Approximate values: calculated results with some random noise added.

What does approximate r²SCAN (VASP, relaxed) give for the segregation energy with respect to a bulk site of the As-for-Si substitution in layer 4 of a-Ti₀.₅₀(Si,Ge)0.50/Si₀.₅Ge₀.₅ interface sample 2 (site 2, NN: 3 Ge + 1 Si)? -0.24 eV.
Property: E_b (neutral pair from neutral constituents, > 0 is attractive); system: a Hᵢ-W_{Mo} pair in 2H-MoS₂ (P6₃/mmc); approximate HSE06 value: -0.4 eV.
The value we adopt for the approximate HSE06 with spin–orbit coupling electron barrier from Al₀.₃₇₅Ga₀.₆₂₅Sb into In₀.₀₆₂₅Ga₀.₉₃₇₅Sb of the interface of Al₀.₃₇₅Ga₀.₆₂₅Sb with In₀.₀₆₂₅Ga₀.₉₃₇₅Sb, coherently strained to (001)-oriented InAs is about -0.57 eV.
Applied to the interface of Zn₀.₁₈₇₅Cd₀.₈₁₂₅Se₀.₅₆₂₅Te₀.₄₃₇₅ with Hg₀.₆₂₅Mg₀.₃₇₅Se, coherently strained to (001)-oriented GaSb, approximate HSE06 with spin–orbit coupling gives the hole barrier from Zn₀.₁₈₇₅Cd₀.₈₁₂₅Se₀.₅₆₂₅Te₀.₄₃₇₅ into Hg₀.₆₂₅Mg₀.₃₇₅Se as about 0.28 eV.
Applied to F_{O} in cubic Y₂O₃ (Ia3̄), approximate HSE06 gives the (+1/-1) CTL below the CBM as 0.83 eV.
If you need the electron barrier from Ba₂CaWO₆ into AlSb for I4/m Ba₂CaWO₆ (112) with a F4̄3m AlSb (110) overlayer, approximate r²SCAN+rVV10 with HSE06 band edges gives about 0.91 eV.
